* a-Bi<sub>0.8</sub>Zr<sub>0.12</sub>Hf<sub>0.08</sub>O<sub>1.6</sub>: ML-r2SCAN+rVV10 (remark: a learned potential made the glass) average bond length 2.242 Å
* orthorhombic WZn<sub>2</sub>O<sub>5</sub> [No. 62]: ML-r2SCAN+rVV10 volume 11.8 A^3/atom
* hexagonal Al<sub>3</sub>Ga<sub>2</sub>Ca [No. 191]: ML-r²SCAN ε<sub>2</sub> at 633 nm 27.7
* orthorhombic HfCO<sub>4</sub> [No. 18], at 300 K: ML-r²SCAN phonon frequency below which 90% of the heat is carried 163 cm⁻¹
* InAl2P3 [Cc], interstitial Mg: ML-r2SCAN, against HSE06's band edges deepest defect energy level (above the VBM or below the CBM, whichever is closer) 0.435 eV
* monoclinic Bi<sub>2</sub>Ag<sub>3</sub>Th<sub>3</sub>AsS<sub>12</sub> [No. 14]: ML-r2SCAN+rVV10 predicted smallest valence-to-conduction band separation at the same k-point 1.35 eV
* V4Rh5Ca [P4/mmm]: ML-r²SCAN minimum unscreened plasma frequency 2.30 eV
* ZrCdF6 [Fm-3m]: ML-r²SCAN electron DOS effective mass 0.74 mₑ
* orthorhombic AgMg<sub>4</sub>Cs<sub>2</sub>C<sub>5</sub>S<sub>5</sub>N<sub>7</sub> [No. 63]: ML-r2SCAN shifted to the HSE06 gap birefringence at 589 nm 0.221
* tetragonal RuNi<sub>2</sub>Hf [No. 99]: ML-r²SCAN saturation magnetic polarisation J<sub>s</sub> 0.203 T
* tetragonal AuMo<sub>4</sub> [No. 87]: ML-r²SCAN ω<sub>p</sub>,max 5.19 eV
* La2Cu2Al [C2/c]: ML-r²SCAN lowest plasmon energy 12.1 eV